Estimates, from a fitted model

For each compound: ML-estimated bulk modulus [GPa]; ML-estimated Debye temperature [kelvin]; ML-estimated melting point [kelvins]; ML-estimated formation enthalpy [eV atom⁻¹]
B₃AlTi₂Mo₂ 220 727 2425 -0.73
K2GeSe3 16 168 854 -1.0
EuB₀.₄₀₈Pd₃C₀.₀₇₂ 130 219 1482 -0.65
CeMnO3 140 429 2020 -3.0
HfNi₀.₅Au₂.₅ 170 215 1639 -0.51
PtNiCoSb 190 278 1326 -0.26
NbTe 100 271 1876 -0.40
K2Ti4O9 110 533 1650 -3.1
Ta₀.₅₈W₀.₄₂B 330 540 3172 -0.68
Ho2Ti2Te7 36 182 1432 -1.1
HfSO₄ 71 337 1372 -2.5
CrN₂O₄ 26 348 664 -0.76
Al₀.₃₈Co₀.₆₂O₂H 150 693 1373 -1.7
Cs(FeSb₃)₄ 80 275 1092 -0.13
Hf₀.₉₄Zr₀.₀₆C₀.₉₆₇ 240 568 3979 -1.1
SiMo₅O₂ 260 388 2042 -0.8